Estimated by a model fitted to DFT

| formula | space group | system | functional | remark | result |
|---|---|---|---|---|---|
| monoclinic ZrO2 | - | single W atom replacing Zr immediately neighbouring the Sc-on-Zr substitution | ML-predicted HSE06 | - | binding energy (positive if they attract) (Sc_Zr(-1) + W_Zr(+1) → Sc_Zr–W_Zr(0)) 0.31 eV |
| B1 MgO | - | interstitial Co adjacent to F occupying one O site | estimated HSE06 | shallow levels aren't counted | (+3/+2) level measured from the valence band maximum 2.48 eV |
| HfZrO4 | Pc | first-neighbour pair formed by Sc on the Hf sublattice and Zn substituting for Zr, an ordered alloy | ML-estimated HSE06 | - | binding energy, neutral complex from neutral partners 0.8 eV |
| polar orthorhombic HfO2 | - | nearest-neighbor pair of interstitial sodium and a chromium atom at an interstitial site | estimated HSE06 | - | fixed-charge binding energy (q = +2) -0.05 eV |
| α-quartz SiO2 | - | nearest-neighbor pair of an extra, interstitial K atom and an extra, interstitial Cu atom | surrogate HSE06 | shallow levels aren't counted | transition level above valence band (+3/+2) 0.94 eV |
| SiC | P63mc | interstitial Zr atom [+2], 4H | ML-estimated r2SCAN | - | migration barrier 2.36 eV |
| wurtzite ZnO | - | Zr at a site normally held by Zn adjacent to substitutional Li on the Zn site | ML-estimated HSE06 | - | binding energy (positive if they attract) (Fermi level at the conduction band's bottom) 1.11 eV |
| bulk 2H-WS2 | - | substitutional F on the S site and one Mn atom in place of a host W atom side by side | ML-predicted HSE06 | shallow levels aren't counted | position of the +1/0 level above the VBM 0.27 eV |
| rutile TiO2 | - | Sr replacing a Ti atom beside a C atom occupying an O site | surrogate HSE06 | - | binding energy with pair and constituents neutral 4.43 eV |
| HfSiO4 | I41/amd | substitutional Al on the Hf sublattice next to P in place of one Hf atom | surrogate HSE06 | - | binding energy of the +2 complex 0.21 eV |
| α-Al2O3 | - | P atom occupying an Al site beside substitutional Ca on the Al sublattice | ML-estimated HSE06 | - | binding energy when E_F lies at mid-gap 1.24 eV |
| LiTaO3 | R3c | Te_O bound to a nearest-neighbour O vacancy, q = +2, rhombohedral | surrogate r2SCAN | - | energy barrier for diffusion (excluding formation) 2.83 eV |